Formula	Symmetry	Method	mh* (DOS) [m_0]
monoclinic RbKCa₄Cl₁₀	C2/m	ML-r2SCAN+rVV10	7.2